Surrogate-model predictions

With ML-estimated r2SCAN, we obtain for Sb migration by the interstitial mechanism in AlAs in F-43m (zinc-blende, charge +1) a hopping barrier for long-range diffusion of 1.1 eV.
Calculations on the Na_Mo-W_Mo pair in 2H-MoS2 in P63/mmc with ML-HSE06 yield a defect-pair binding energy for Na_Mo(-3) + W_Mo(0) → Na_Mo–W_Mo(-3) of -0.05 eV.
With surrogate HSE06, we obtain for As on Al's site next to interstitial Ni in wurtzite AlN in P63mc (remark: shallow levels aren't counted) a transition level below conduction band (0/-2) of 0.8 eV.
With ML-predicted HSE06, we obtain for Ga on Si's site next to Mg on Si's site in Si2N2O in Cmc21 (remark: shallow levels aren't counted) a +1/0 thermodynamic level (from VBM) of 0.37 eV.